Machine-learning estimates, not calculations

We ran surrogate HSE06 on a cadmium atom occupying a zinc site next to a niobium atom occupying a zinc site in B4 ZnO and found that its binding energy for Cd_Zn(0) + Nb_Zn(+2) → Cd_Zn–Nb_Zn(+2) is 0.17 eV. When the Al monovacancy as a nearest neighbour of the C-on-O substitution in corundum (Al2O3) is calculated with ML-HSE06, the binding energy, neutral complex from neutral partners is 7.72 eV. When P on N's site next to interstitial Fe in wurtzite GaN [P63mc] is calculated with ML-estimated HSE06 (remark: shallow levels aren't counted), the +2/+1 level relative to the VBM is 1.14 eV. When Zn at a site normally held by Ti adjacent to Fe at a site normally held by Ti in anatase TiO2 is calculated with surrogate HSE06, the energy gain upon Fe_Ti(-1) + Zn_Ti(-2) → Fe_Ti–Zn_Ti(-3) is -0.14 eV. When the +1 state of mobile interstitial P in HfSiO4 [I41/amd] (zircon-type) is calculated with estimated r2SCAN, the migration barrier is 1.08 eV. When the Cu-on-Sn substitution and Fe at a site normally held by Sn side by side in rutile SnO2 [P42/mnm] is calculated with ML-HSE06, the binding energy (positive if they attract) (between neutral defects) is 1.09 eV. When the nearest-neighbour configuration of substitutional P on the Hf site and the O vacancy in monoclinic HfO2 [P21/c] is calculated with ML-predicted HSE06 (remark: shallow levels aren't counted), the ε(-2/-3) above the valence band maximum is 5.04 eV. We ran ML-predicted HSE06 on Cd substituting for In next to a Li atom at an interstitial site in c-In2O3 (remark: shallow levels aren't counted) and found that its location of ε(+1/0) above the valence band edge is 0.35 eV. When Al at a site normally held by Ga directly beside the K-on-Zn substitution in crystalline InGaZnO4, with Ga and Zn ordered in rows is calculated with ML-predicted HSE06, the pair binding energy for a Fermi level at mid-gap is 0.05 eV. When Pd substituting for Si adjacent to one Au atom in place of a host Si atom in silicon is calculated with estimated HSE06, the energy lowering upon pairing, Au_Si(-1) + Pd_Si(-1) → Au_Si–Pd_Si(-2) is 1.37 eV. When Ga migration by the vacancy mechanism in C [Fd-3m] (diamond-cubic, on C's site, paired with a vacancy of C, charge -1) is calculated with estimated HSE06, the migration barrier is 9.31 eV. We ran ML-predicted r2SCAN on the interstitial C atom with charge -2 in GaAs [F-43m] (zinc-blende) and found that its rate-limiting migration barrier is 0.97 eV. When the C_O-Fe_Ga complex in β-Ga2O3 is calculated with ML-predicted HSE06 (remark: shallow levels aren't counted), the transition level above valence band (-1/-2) is 4.17 eV. When Ga on Be's site next to Si on Be's site in bromellite (BeO) is calculated with ML-predicted HSE06, the complex binding energy, Ga_Be(-3) + Si_Be(-2) → Ga_Be–Si_Be(-5) is -0.37 eV. When Ti on Si's site next to interstitial Li in 4H-SiC is calculated with ML-predicted HSE06 (remark: shallow levels aren't counted), the E(+1/0) − E_VBM is 2.36 eV. When a vacancy of Al next to interstitial Li in rhombohedral LaAlO3 is calculated with surrogate HSE06, the binding energy (positive if they attract) (v_Al(0) + Li_i(+1) → v_Al–Li_i(+1)) is 1.57 eV. When a Se_N substitution paired with a missing Si atom in β-Si3N4 is calculated with ML-HSE06 (remark: shallow levels aren't counted), the transition level above valence band (-2/-3) is 3.16 eV. We ran estimated HSE06 on the La_In-Mg_In complex in cubic InP [F-43m] and found that its binding energy (positive if they attract) (La_In(0) + Mg_In(-1) → La_In–Mg_In(-1)) is 0.03 eV. When the nearest-neighbour pair of an interstitial K atom and one In atom in place of a host Zr atom in monoclinic ZrO2 is calculated with ML-predicted HSE06, the binding energy, neutral complex from neutral partners is 5.05 eV. When Ca on Y's site next to Cu on Y's site in cubic Y2O3 [Ia-3] is calculated with estimated HSE06 (remark: shallow levels aren't counted), the 0/-1 level, VBM-referenced is 1.09 eV. We ran ML-estimated HSE06 on arsenic migration by the interstitial mechanism in CaF2 [Fm-3m] (fluorite-type, charge -1) and found that its migration barrier is 0.74 eV. We ran estimated r2SCAN on the Ni interstitial with charge +1 in LiTaO3 [R3c] (rhombohedral) and found that its activation energy for migration is 1.12 eV. When K occupying one Zn site in the first coordination shell of O at an interstitial site in zinc-blende ZnSe is calculated with ML-estimated HSE06, the binding energy of the neutral pair is 0.8 eV. We ran estimated r2SCAN on Hf in interstitial configuration, q = +4 in SnO (tetragonal) and found that its migration enthalpy is 1.38 eV. We ran ML-HSE06 on one Sr atom in place of a host Al atom directly beside the Be-on-Al substitution in wurtzite AlN and found that its binding energy of the complex formed via Be_Al(0) + Sr_Al(0) → Be_Al–Sr_Al(0) is 1.14 eV. When the S_O-V_Hf pair in HfZrO4 [Pc] (an ordered alloy) is calculated with surrogate HSE06, the binding energy (positive if they attract) (S_O(+4) + v_Hf(0) → S_O–v_Hf(+4)) is 7.34 eV. We ran ML-predicted HSE06 on a complex of a Mg_Ga substitution and an oxygen atom occupying a phosphorus site in zinc-blende GaP and found that its binding energy (Fermi level at the valence band's top) is 1.37 eV. We ran ML-estimated HSE06 on F on As's site next to P on Ga's site in CuAu-I ordered InGaAs2 [P-4m2] (an ordered alloy) and found that its binding energy of the neutral pair is 1.39 eV. We ran ML-estimated HSE06 hybrid DFT on interstitial vanadium complexed with Ti incorporated on the Sc sublattice in cubic Sc2O3 and found that its pair binding energy for Ti_Sc (q = -1) + vanadium_i (q = -1) -> (Ti_Sc-vanadium_i) (q = -2) (energy released on pairing) is 0.52 eV. We ran surrogate HSE06 on the nearest-neighbour pair of the C-on-N substitution and a single S atom replacing O in orthorhombic Si2N2O and found that its binding energy (positive if they attract) (C_N(0) + S_O(0) → C_N–S_O(0)) is 0.14 eV. When an extra, interstitial Co atom next to interstitial H in zinc-blende ZnS is calculated with ML-predicted HSE06, the binding energy (positive if they attract) (between neutral defects) is 2.54 eV. We ran ML-estimated HSE06 on Sr in place of one Si atom next to interstitial Cu in α-quartz SiO2 and found that its binding energy (positive if they attract) (between neutral defects) is 6.84 eV.